# Surrogate-model predictions for real and hypothetical materials (not simulated directly)

ML-HSE06 run on Ti2TcO6 [No. 60], V_O (remark: further charges may be stable) finished: charge-state transition level (+1/0) referenced to the VBM = 2.30 eV
ML-r2SCAN+rVV10 run on ThN(110) deposited on Na2S(111) (remark: this method failed a lab check) finished: separation work = 0.66 J m-2
an ML model of the study of adsorption in HSE06+D4 (starting from r2SCAN's structures) run on Sr5Al6S14(110) surface [No. 36] finished: ΔE_ads(OH) at the HSE06-D4 level = 0.45 eV
ML-r²SCAN run on amorphous scandium lanthanum silicon oxide (La/(Sc+La+Si) = 0.3, Si/(Sc+La+Si) = 0.09) (remark: a learned potential made the glass) finished: estimated gap with tail states = 4.07 eV